Rough figures, taken from calculations and perturbed at random

We ran approximate r2SCAN on W on interstitial sites in the +3 charge state in ZnSe (zinc-blende, unpaired electrons: 3) and found that its rate-limiting migration barrier (in all three dimensions) is 1.41 eV.
When the 0 state of Mo atom at an interstitial site in Si (diamond-cubic) is calculated with approximate HSE06 (remark: At the highest saddle the closed shell isn't the lowest electronic state; If the spin changes on the way, to 2 unpaired electrons, the barrier in r2SCAN could be as low as 2.26 eV; If the spin changes on the way, to 2 unpaired electrons, the barrier in HSE06 could be as low as 2.20 eV; If the spin changes on the way, to 4 unpaired electrons, the barrier in r2SCAN in the smaller cell could be as low as 2.32 eV), the energy barrier for diffusion (excluding formation) (in all three dimensions) is 2.21 eV.
We ran approximate r2SCAN on interstitially diffusing Pd in the +2 charge state in MgO [Fm-3m] (rock-salt) and found that its kinetic barrier to long-range diffusion (in all three dimensions) is 0.96 eV.
We ran approximate r2SCAN on Mn migration by the interstitial mechanism in Si3N4 [P63/m] (β-phase, charge 0, unpaired electrons: 3) and found that its rate-limiting migration barrier (along [0 0 1]) is 0.22 eV.